Compound  Functional  Remark  Energy of formation [eV per atom]
amorphous Se91Ta9 oxide  ML-DFT (r2SCAN)  a learned potential made the glass  -1.57
amorphous Al64La24Ta8Ge4 oxide  ML-DFT (r2SCAN)  a learned potential made the glass  -3.25
amorphous Si–Ti–O (18 at.% Si, 15.3 at.% Ti and 66.7 at.% O)  ML-DFT (r2SCAN)  a learned potential made the glass  -2.94
amorphous Ta55La24Si21 oxynitride with 22% N  ML-DFT (r2SCAN)  a learned potential made the glass  -2.68
amorphous Sc–O–N (42.6 at.% Sc, 44.2 at.% O and 13.2 at.% N)  ML-DFT (r2SCAN)  a learned potential made the glass  -2.93
amorphous As54Se46  ML-r2SCAN+D3  a learned potential made the glass  0.02
amorphous Si–Al–O–N (24 at.% Si, 12.9 at.% Al, 54.9 at.% O and 8.2 at.% N)  ML-DFT (r2SCAN)  a learned potential made the glass  -2.68
amorphous Si53Mg27Al20 oxide  ML-DFT (r2SCAN)  a learned potential made the glass  -2.96